Rough figures, taken from calculations and perturbed at random

approximate HSE06 gives a missing C atom beside Cl in place of one C atom in 4H-SiC (remark: Cl_C–v_C(+4) may not be converged) a +4/+3 level, VBM-referenced of 0.29 eV.